Machine-learned estimates follow: all values approximate what the named method would give, and none is a calculation or measurement. Some random noise has been added.

The value we adopt for the ML-estimated r²SCAN interface segregation energy (referenced to the dopant inside the semiconductor, negative if the best interface site attracts it) of the ScNiSi/Si(111) interface with one hafnium atom in an interstitial position (remark: an idealized interface) is -0.8 eV.
With ML-estimated r²SCAN, the energy of segregation (dopant at the optimal interface site minus dopant in the semiconductor) for sulfur on a host lattice site at the junction of CoSi (FeSi type) and Si(110) (remark: an idealized interface) is about -2.50 eV.
With ML-estimated r²SCAN, the interfacial segregation energy (energy at the preferred interface site, taking the semiconductor interior as zero) for the aluminum-on-Si substitution at the interface that Si(110) forms with VN (remark: an idealized interface) is -2.0 eV.
Here the interfacial work of separation for the Au(111)/Sr-terminated SrHfO3(101) boundary decorated with 1.2e15 oxygen atoms per square centimetre (remark: this method failed a lab check: a work of adhesion's change between two substrates) is given by ML-estimated r2SCAN+rVV10 as 1.5 J/m2.
Applied to Mg on Si's site next to interstitial Ni in diamond cubic Si (Fd-3m), ML-estimated HSE gives the pairing energy for neutral pair from neutral constituents (positive if bound) as 1.6 eV.
ML-estimated r²SCAN puts the interfacial dopant segregation energy for a substitutional indium atom at the LaTe/SiGe(100) interface (remark: an idealized interface) at -0.8 eV.
We consider a substitutional Na impurity at the Sr site neighboring interstitial Hf in antiferrodistortive strontium titanium oxide, for which the ML-estimated HSE binding energy (positive if they attract) (between neutral defects) is 5.4 eV.
The table lists the ML-estimated HSE pair binding energy for neutral pair from neutral constituents (positive = bound) for a Bi dopant on a Ge site neighboring a Li dopant on a Ge site in zinc blende Si0.5Ge0.5 (an ordered alloy) as about 2.4 eV.
[ML-estimated r²SCAN] The impurity-modified work of separation for an interface holding chlorine at 0.58 monolayer coverage between CuAu(101) and rock salt-type TaN(110) (remark: not checked against measurements) is 0.4 J/m2.
